{"formula": "Ni3Cu2Zn2", "sg": "C2/m", "xc": "ML-r2SCAN", "modulus of rigidity (G) [GPa]": 58}